* lead zinc fluoride (PbZn2F6) (P-31m, no. 162), (0001) face, from the bulk band edges: ML-HSE E_vac − E_VBM 7.0 eV
* Pt3Cu4Zn intermetallic (Pmmm, no. 47), (012) face: ML-r²SCAN specific surface energy 1.7 J/m2
* Li2BiSbSe4 (P2/m): ML-r2SCAN+rVV10 estimated energy band gap 1.0 eV
* Be27SeS26 (F-43m, no. 216), (110) face: ML-r²SCAN E_vac − E_VBM 6.6 eV
* silver scandium sulfide (AgScS2) (I-42d, no. 122), (102) face, from the bulk band edges: ML-HSE E_vac − E_VBM 6.8 eV
* sodium tin bromide (NaSnBr3) (Cm, no. 8): ML-r2SCAN+rVV10 estimated energy band gap 2.4 eV
* Nb(110) on an orthorhombic perovskite-type LaInO3(100) substrate: ML-r2SCAN+rVV10 (remark: this method failed a lab check) reversible work per unit area to separate the interface into two free surfaces 3.1 J/m2
* Ti(TeS3)2 (P21/c), (011) surface: ML-r2SCAN+rVV10 specific surface energy 0.3 J/m2
* R-3c Ti2O3(0001)/Fd-3m C(111) interface: ML-r2SCAN+rVV10 (remark: this method failed a lab check) work per unit area to separate the interface into two free surfaces 4.2 J/m2
* hafnium zirconium carbide (HfZr4C5) (R-3m, no. 166): ML-r²SCAN bare plasma frequency ω_pl 3.2 eV
* Cu3In3Sn5 intermetallic (P-42m, no. 111), (100) face: ML-r2SCAN+rVV10 specific surface energy 0.7 J/m2
* amorphous Fe70P22Hf8: ML-r²SCAN (remark: a learned potential made the glass) gravimetric density 8.0 g/cm3
* Na2Pb(CO3)2 (R-3m, no. 166): ML-r²SCAN effective mass of holes 2.7 m₀
* Sn(TeO4)F2 (P21/c): ML-r²SCAN B_0 87 GPa
* cesium lithium chloride (Cs2LiCl3) (P2/m, no. 10): ML-r2SCAN+rVV10 effective mass of holes 5 m₀
* BaHf0.75Ti0.25O3/YScO3, strained to PrScO3 (001): an ML model of a dielectric-dependent hybrid + SOC (remark: this method failed a lab check) conduction band offset of the second layer with respect to the first layer 2.1 eV
* Pcca BiGaO3(001) on Cmc21 Bi2SiO5(100): ML-r2SCAN+rVV10 with HSE06 band edges valence band offset of the film with respect to the substrate 0.8 eV
* amorphous Si89C11 oxynitride with 50% N: ML-r2SCAN with HSE06's shift (remark: a learned potential made the glass; this method failed a lab check) estimated optical band gap (Tauc) 4.7 eV
* Sc2O2S (P63/mmc): ML-HSE ion-clamped dielectric constant 5.3
* (SiO2)0.964(Sc2O3)0.036 glass: an ML model of a learned potential specific mass 2.2 g/cm3
* La0.5Zr0.44Al0.06O0.56N0.773 glass: ML-r2SCAN+rVV10 (remark: a learned potential made the glass) E_form -2.4 eV per atom
* CuZn(110) on SnO2(100) (rutile structure): ML-r2SCAN+rVV10 (remark: this method failed a lab check) reversible work per unit area to separate the interface into two free surfaces 1.3 J/m2
* AgInS2 (I-42d), Sn on In's site, in the growth that favours it most: ML-r2SCAN with HSE06 band edges (remark: further charges may be stable) formation energy ΔE_f with the Fermi level at the center of the bandgap 0.1 eV
* Ge17Sb18S65 glass: ML-r²SCAN (remark: a learned potential made the glass) static relative permittivity 10